Rough figures, taken from calculations and perturbed at random

According to approximate HSE06, the In-on-Ga substitution immediately neighbouring an empty Ga lattice site in zinc-blende GaAs (remark: In_Ga–v_Ga can rearrange into a lower defect; v_Ga can rearrange into a lower defect) has a binding energy for In_Ga(0) + v_Ga(-2) → In_Ga–v_Ga(-2) of 0.39 eV.
According to approximate HSE06, the nearest-neighbour configuration of an extra H atom between lattice sites and C at a site normally held by O in HfZrO4 (space group Pc) (an ordered alloy) has a reaction energy gain for C_O(-2) + H_i(-1) → C_O–H_i(-3) of 0.35 eV.
At the approximate HSE06 level, a nearest-neighbor pair of a vacant Si site and a F atom occupying a C site in 4H-SiC (remark: v_Si can rearrange into a lower defect) shows a reaction energy gain for F_C(+1) + v_Si(0) → F_C–v_Si(+1) of 4.92 eV.
At the approximate HSE06 level, a complex of a C atom occupying an Al site and Si substituting for Al in alpha-Al2O3 (space group R-3c) (remark: C_Al–Si_Al(-2) has rearranged away from the named sites; the host may rearrange around C_Al–Si_Al(-2); the host may rearrange around C_Al(-3)) shows a binding energy (positive if they attract) (C_Al(-3) + Si_Al(+1) → C_Al–Si_Al(-2)) of 1.88 eV.
According to approximate HSE06, Al at a Hf site next to F on the O site in HfO2 (space group Pca21) has an energy released by the reaction Al_Hf(-1) + F_O(+1) → Al_Hf–F_O(0) of 0.26 eV.
According to approximate HSE06, a complex of gold replacing a silicon atom and a vacancy on the silicon site in diamond cubic Si (space group Fd-3m) has a reaction energy gain for Au_Si(-1) + v_Si(0) → Au_Si–v_Si(-1) of 3.76 eV.
At the approximate HSE06 level, C on O's site next to a vacancy of O in alpha-quartz SiO2 (space group P3221) (remark: C_O–v_O(-2) has rearranged away from the named sites) shows a fixed-charge binding energy (q = -2) of 1.27 eV.